Surrogate-model predictions

Within surrogate r2SCAN+rVV10, cubic LaSe(100) grown on tetragonal CoGa$_3$(100) is found to have a work of separation of 1.76 J/m².
cubic V$_3$Ge(110) grown on hexagonal Ta$_2$GaC(0001) was studied in surrogate r2SCAN+rVV10, where its work of separation equals 5.02 J/m².
P42/ncm AuBr(001) on Pn-3m SiC2N4(100) was studied in surrogate r2SCAN+rVV10, where its work of separation equals 0.3 J/m².
Within surrogate r2SCAN+rVV10, cubic ZrRu(111) grown on cubic C(111) (remark: this method failed a lab check: work of separation) is found to have a work of separation of 5.49 J/m².
Within surrogate r2SCAN+rVV10, P3121 IrGe4(10-10) on P63/mmc Co(10-10) is found to have a work of separation of 3.11 J/m².
cubic NaBr(100) grown on rhombohedral Ca$_2$PI(10$\bar{1}$4) was studied in surrogate r2SCAN+rVV10, where its work of separation equals 0.27 J/m².
Within surrogate r2SCAN+rVV10, P-3m1 Ta2C(0001) on P4/nmm WO3(001) (remark: this method failed a lab check: work of separation) is found to have a work of separation of 2.59 J/m².
Within surrogate r2SCAN+rVV10, cubic ScPt$_3$(110) grown on orthorhombic SrSnO$_3$(001) (remark: this method failed a lab check: work of separation) is found to have a work of separation of 2.31 J/m².
Within surrogate r2SCAN+rVV10, P6/mmm ThIr5(0001) on Pmmn RuB2(100) is found to have a work of separation of 5.21 J/m².
Within surrogate r2SCAN+rVV10, tetragonal YVO$_4$(100) grown on orthorhombic CaSO$_4$(001) is found to have a work of separation of 0.52 J/m².
Within surrogate r2SCAN+rVV10, K(110) on top of bismite-type Bi$_2$O$_3$($\bar{1}$01) (remark: this method failed a lab check: a work of adhesion's change between two substrates) is found to have a work of separation of 0.65 J/m².
Within surrogate r2SCAN+rVV10, cubic ThTe(111) grown on cubic ZrN(100) is found to have a work of separation of 1.5 J/m².
cubic Ni$_3$Si(110) grown on tetragonal CaCrO$_4$(101) was studied in surrogate r2SCAN+rVV10 (remark: this method failed a lab check: work of separation), where its work of separation equals 1.6 J/m².
Within surrogate r2SCAN+rVV10, hexagonal MoP(10$\bar{1}$1) grown on tetragonal ZrH$_2$(101) is found to have a work of separation of 3.01 J/m².
Pm-3m YbIn(110) on Ibam Ti6Ge5(110) was studied in surrogate r2SCAN+rVV10, where its work of separation equals 2.27 J/m².
orthorhombic PdSi(011) grown on orthorhombic Ag$_3$PSe$_4$(110) was studied in surrogate r2SCAN+rVV10 (remark: this method failed a lab check: work of separation), where its work of separation equals 1.14 J/m².
Within surrogate r2SCAN+rVV10, hexagonal Dy(0001) grown on cubic Nb$_3$Sn(111) is found to have a work of separation of 2.98 J/m².
Within surrogate r2SCAN+rVV10, Fm-3m ThN(111) on Fd-3m LaRh2(111) is found to have a work of separation of 2.49 J/m².
Within surrogate r2SCAN+rVV10, orthorhombic Ir$_2$Si(010) grown on cubic Fe(110) is found to have a work of separation of 4.64 J/m².
P63/mmc Zr2InN(0001) on Cmcm LaRh(111) was studied in surrogate r2SCAN+rVV10, where its work of separation equals 3.02 J/m².
cubic ThN(100) grown on rhombohedral MoB$_2$(01$\bar{1}$2) was studied in surrogate r2SCAN+rVV10, where its work of separation equals 2.92 J/m².
hexagonal Lu(10$\bar{1}$1) grown on cubic Co(100) was studied in surrogate r2SCAN+rVV10, where its work of separation equals 3.77 J/m².
Within surrogate r2SCAN+rVV10, Ca(001) on top of rock salt-type TaC(110) (remark: this method has passed no lab check, and failed one on pairs that react) is found to have a work of separation of 3.08 J/m².
orthorhombic LaAsTe(100) grown on tetragonal Ca$_3$BN$_3$(110) was studied in surrogate r2SCAN+rVV10, where its work of separation equals 0.85 J/m².
tetragonal ZrO$_2$(001) grown on cubic PbSe(110) was studied in surrogate r2SCAN+rVV10, where its work of separation equals 0.54 J/m².
Within surrogate r2SCAN+rVV10, tetragonal CuAl$_2$(211) grown on orthorhombic CaCl$_2$(110) (remark: this method failed a lab check: work of separation) is found to have a work of separation of 0.38 J/m².
cubic ScRh$_3$(111) grown on orthorhombic PtF$_4$(100) was studied in surrogate r2SCAN+rVV10 (remark: this method failed a lab check: work of separation), where its work of separation equals 2.89 J/m².
Ba(110) on BaO-ended BaSnO3(001) (cubic perovskite structure) was studied in surrogate r2SCAN+rVV10 (remark: this method failed a lab check: a work of adhesion's change between two substrates), where its work of separation equals 0.9 J/m².
cubic HoRh(110) grown on hexagonal PbI$_2$(0001) [4H polytype] was studied in surrogate r2SCAN+rVV10 (remark: this method failed a lab check: work of separation), where its work of separation equals 0.96 J/m².
Pca21 ZrO2(100) on I-42m NiSi3P4(100) was studied in surrogate r2SCAN+rVV10, where its work of separation equals 1.13 J/m².
Im-3m W(100) on P63/mmc Mg(0001) was studied in surrogate r2SCAN+rVV10, where its work of separation equals 3 J/m².
cubic ThP(100) grown on cubic ZnSe(110) was studied in surrogate r2SCAN+rVV10 (remark: this method failed a lab check: work of separation), where its work of separation equals 0.7 J/m².